Machine-learning estimates, not calculations

We ran ML-predicted HSE06 hybrid DFT on Br on O's site next to interstitial Mn in monoclinic HfO2 (P21/c) (remark: shallow levels aren't counted) and found that its transition level (4+/3+) above E_v is 1.8 eV.